Estimates for ideal, clean interfaces

Pnma K<sub>2</sub>SO<sub>4</sub>(001) grown on P-43m Cu<sub>3</sub>TaS<sub>4</sub>(110) by ML-predicted r2SCAN+rVV10 → work of separation (WoS) 0.69 J m-2
F-43m InSb(100) on Pnma SrZnO2(101) by ML-predicted r2SCAN+rVV10 → work of separation (WoS) 1.03 J m-2